YCrSbO6 (Cc, #9) was studied in ML-r²SCAN+U, where its hole mass equals 6.4 m_e. ZnBe2Se3 (P4_2/mmc, #131) was studied in ML-r²SCAN+rVV10, where its hole mass equals 0.60 m_e. Within ML-r²SCAN+rVV10, MgSbO2P (P2_1/m, #11) is found to have a hole mass of 0.59 m_e. Zr2Sc2TaPO12 (C2, #5) was studied in ML-r2SCAN, where its hole mass equals 3.9 m_e. Zn16Po3TeH20 (P-1, #2) was studied in ML-r²SCAN+rVV10, where its hole mass equals 0.97 m_e. Within ML-r2SCAN, GdScAl2O6 (Pmc2_1, #26) is found to have a hole mass of 3.4 m_e. Within ML-r²SCAN+U, ZnV3O(PO4)3 (P21) is found to have a hole mass of 9.1 m_e. CsLiOsCl6 (C2, #5) was studied in ML-r²SCAN+rVV10, where its hole mass equals 10.4 m_e.